Surrogate-model predictions

We ran surrogate r2SCAN+rVV10 on the cubic Nb$_3$Pt(111)/trigonal MgI$_2$(0001) interface (remark: this method failed a lab check: work of separation) and found that its interfacial work of separation is 0.66 J/m2.
When ZrSi2 (021) on a BaSnF6 (11-20) substrate is calculated with surrogate r2SCAN+rVV10 (remark: this method failed a lab check: work of separation), the interfacial work of separation is 0.58 J/m2.